Estimates, from a fitted model

# ML-estimated energy gap [eV]; ML-estimated enthalpy of formation [eV/atom]; ML-estimated melting temperature [kelvin]; ML-estimated compression modulus [GPa]
Zr4Pb2I2O9 3.06 -2.8 1800 80
Li2TeBr6 2.46 -1.0 670 17.0
AlAs0.9Bi0.1 (space group F-43m) 1.75 -0.52 1600 72
ErNaNbNdSe6 1.07 -1.6 1400 53
CsHg0.8Pb0.2Br3 2.69 -1.3 730 19.2
CaAg2GeS4 1.92 -0.8 1100 48.1
Sr2.66La0.34Ge0.63Sb2.37Se8 1.07 -1.1 1100 35.5
EuZn2Sb1.6As0.4 0.49 -0.64 1200 47.2
Cd0.09Hg0.91S (space group F-43m) 0.92 -0.28 1000 60
Al0.9Ag1.62Se1.38 1.70 -0.53 1100 57
K2Hg2.5Mg0.5Ge2Se8 2.11 -0.64 850 22.5
BaLi3MnN3 (space group R-3) 1.05 -0.70 1300 69
Na2CdSn1.4Si0.6S6 2.74 -0.9 950 23.9
Pr(HF)(BF4)2F 9.92 -3.2 500 26.9
Ba3Li2Ge2S8 (space group I-43d) 3.31 -1.6 1300 38.7
Cu2MgFe3Se8 (space group R-3m) 0.28 -0.50 1100 69
RbCuS3 1.59 -0.60 750 22.2
K2Cu3(P2O7)2 2.83 -2.1 1200 44.1
MoFe(BiO3)2 1.07 -1.6 1300 102
NaInS0.8Se1.2 2.54 -1.0 1100 43.5
Er0.99Tm0.01In3S6 1.24 -1.1 1300 72
CH6NSnF3 (space group Pm-3m) 4.86 -1.0 410 16.6
Cu1.9Ni0.1O 2.39 -0.62 1500 115
Au0.44Cu0.44Ga0.815Ge0.17S2 1.97 -0.59 1200 76